{"compound": "HgSn₄ (202̄1)", "space_group": "P6/mmm", "method": "an ML model of the study of adsorption in HSE06 (starting from r²SCAN's structures)", "HSE06 adsorption energy of H [eV]": 0.38}
{"compound": "Pd₈PSc₇ (001)", "space_group": "Cm", "method": "an ML model of the study of adsorption in HSE06+D4 (starting from r²SCAN's structures)", "HSE06-D4 Ead of H [eV]": -0.70}
{"compound": "Cu(HSO4)2", "space_group": "P-1", "system": "(01-1) surface", "method": "ML-RPBE", "E_ads(H) from RPBE [eV]": -0.12}
{"compound": "Cu27Pb2Sn24As4", "space_group": "C2/m", "system": "(001) surface", "method": "ML-r2SCAN", "E_ads(H) from r2SCAN [eV]": 0.22}
{"compound": "V₃TaC₄ (311̄)", "space_group": "C2/m", "method": "ML-RPBE", "E_ads(H) from RPBE [eV]": 0.00}
{"compound": "Er₂RuIr (111)", "space_group": "P4/mmm", "method": "ML-RPBE", "energy of adsorption of OH (GGA-RPBE) [eV]": -1.42}
{"compound": "Li₄Fe₉Ag₂As₂₄ (101)", "space_group": "P2₁/c", "method": "ML-r2SCAN", "E_ads(H) from r2SCAN [eV]": -0.19}
{"compound": "LuHo₃SiC₄ (112̄0)", "space_group": "P3m1", "method": "an ML model of the study of adsorption in HSE06 (starting from r²SCAN's structures)", "HSE06 adsorption energy of H [eV]": -1.37}
{"compound": "Zr6ScTiN8", "space_group": "P-4m2", "system": "(001) surface", "method": "an ML model of the study of adsorption in HSE06 (starting from r²SCAN+rVV10's structures)", "HSE06 adsorption energy of H [eV]": -0.06}
{"compound": "Mo3Lu2O", "space_group": "P4132", "system": "(110) surface", "method": "ML-r2SCAN", "E_ads(H) from r2SCAN [eV]": -1.14}
{"compound": "Fe3CoGa4", "space_group": "Pm", "system": "(011) surface", "method": "ML-r2SCAN", "E_ads(H) from r2SCAN [eV]": -0.49}
{"compound": "CuAg₇Pd₁₀ (511̄)", "space_group": "C2/m", "method": "an ML model of the study of adsorption in HSE06+D4 (starting from r²SCAN's structures)", "adsorption energy E_ads of CO calculated using HSE06 with the D4 dispersion correction [eV]": -2.09}
{"compound": "In₂O₃ (100)", "space_group": "C2/m", "method": "ML-r2SCAN", "E_ads of H₂O (r2SCAN) [eV]": -0.74}
{"compound": "TiPt (001)", "space_group": "P4/nmm", "method": "ML-RPBE", "E_ads(N) from RPBE [eV]": -0.14}
{"compound": "SrCu₄P₂ (101̄0)", "space_group": "R3̄m", "method": "ML-RPBE", "E_ads(H) from RPBE [eV]": -0.26}
{"compound": "SrAu9Zn3", "space_group": "C2/m", "system": "(20-1) surface", "method": "ML-RPBE", "E_ads(O) from RPBE [eV]": 0.87}
{"compound": "Sc₂Zr₄C₃S₃ (110)", "space_group": "C2/c", "method": "ML-r2SCAN", "E_ads(F) from r2SCAN [eV]": -2.77}
{"compound": "Fe₃Ge₈ (312̄)", "space_group": "C2/m", "method": "ML-RPBE", "E_ads(H) from RPBE [eV]": -0.02}
{"compound": "Sc₁₁Sb₃O₂₄ (011̄)", "space_group": "P1", "method": "an ML model of the study of adsorption in HSE06 (starting from r²SCAN's structures)", "adsorption energy E_ads of CO calculated with the HSE06 hybrid functional [eV]": -0.75}
{"compound": "Te₂₀O₄₁ (010)", "space_group": "P1", "method": "an ML model of the study of adsorption in HSE06+D4 (starting from r²SCAN's structures)", "HSE06-D4 Ead of S [eV]": 0.97}
{"compound": "YSn₂ (110)", "space_group": "I4₁/amd", "method": "ML-BEEF-vdW, on RPBE's structures", "E_ads of CO (BEEF-vdW) [eV]": -0.81}
{"compound": "MnTi₂S₄ (001)", "space_group": "C2/m", "method": "ML-BEEF-vdW, on RPBE's structures", "E_ads(H) from BEEF-vdW [eV]": 0.36}
{"compound": "Ni₂Sn₃O₈ (101̄0)", "space_group": "P6₃mc", "method": "an ML model of the study of adsorption in HSE06 (starting from r²SCAN's structures)", "HSE06 adsorption energy of F [eV]": 0.69}
{"compound": "Ta₅Ga₇ (001)", "space_group": "C2/m", "method": "ML-RPBE", "energy of adsorption of CO (GGA-RPBE) [eV]": -1.32}
{"compound": "Mg₂Au₉Be (001)", "space_group": "Cmcm", "method": "ML-RPBE", "E_ads(H) from RPBE [eV]": 0.24}
{"compound": "NbSi2", "space_group": "Ccce", "system": "(001) surface", "method": "an ML model of the study of adsorption in HSE06 (starting from r²SCAN's structures)", "adsorption energy E_ads of CO calculated with the HSE06 hybrid functional [eV]": -1.84}
{"compound": "Si₈C₈H₃ (101̄2)", "space_group": "P6₃", "method": "an ML model of the study of adsorption in HSE06 (starting from r²SCAN's structures)", "adsorption energy E_ads of CO calculated with the HSE06 hybrid functional [eV]": -1.54}
{"compound": "Ti2Ru2Ga3Al7", "space_group": "Cmm2", "system": "(001) surface", "method": "an ML model of the study of adsorption in HSE06 (starting from r²SCAN's structures)", "HSE06 adsorption energy of H [eV]": -0.43}
{"compound": "Fe₃GaSe₆ (110)", "space_group": "Pnna", "method": "an ML model of the study of adsorption in HSE06+D4 (starting from r²SCAN's structures)", "HSE06-D4 Ead of H [eV]": -0.05}
{"compound": "Sc4RhF15", "space_group": "R-3c", "system": "(10-14) surface", "method": "ML-RPBE", "E_ads(N) from RPBE [eV]": 1.51}
{"compound": "Sc₂Cr₄Ge₃C₃ (110)", "space_group": "C2/c", "method": "ML-RPBE", "E_ads(Cl) from RPBE [eV]": -1.70}
{"compound": "BaLaBiFeO₆ (001)", "space_group": "Cm", "method": "ML-RPBE", "energy of adsorption of OH (GGA-RPBE) [eV]": 0.35}